Values estimated by a neural network for known or invented materials (not first-principles results)

With ML-r²SCAN, we obtain for amorphous GeO$_{1.71}$N$_{0.19}$ (remark: a learned potential made the glass) a predicted electronic band gap taking tail states into account of 3.0 eV.